# Output of a DFT surrogate for possibly hypothetical materials (not simulated directly)

We ran ML-r²SCAN on the Sb3Mo–a-SiO2 interface (remark: a learned potential made the glass; this method failed a lab check) and found that its EWF is 4.44 eV.

When the crystalline W3YN4–a-HfSiO4 interface is calculated with ML-r²SCAN (remark: a learned potential made the glass; this method failed a lab check), the EWF is 4.26 eV.

When the Ni3Ta–a-Al2O3 interface is calculated with ML-r²SCAN (remark: a learned potential made the glass; this method failed a lab check), the EWF is 4.23 eV.

We ran ML-r²SCAN on the Pb3Ni–a-ZrO2 interface (remark: a learned potential made the glass; this method failed a lab check) and found that its EWF is 4.17 eV.

When the Fe3Y–a-Al2O3 interface, with 7 interfacial O atoms per nm² is calculated with ML-r²SCAN (remark: a learned potential made the glass; this method failed a lab check), the EWF is 3.74 eV.

When the GaNb–a-Al2O3 interface is calculated with ML-r²SCAN (remark: a learned potential made the glass; this method failed a lab check), the EWF is 4.17 eV.

We ran ML-r²SCAN on the Ta3W–a-Al2O3 interface (remark: a learned potential made the glass; this method failed a lab check) and found that its EWF is 3.89 eV.

We ran ML-r²SCAN on the crystalline Ru3Al–a-HfO2 interface (remark: a learned potential made the glass; this method failed a lab check) and found that its EWF is 4.39 eV.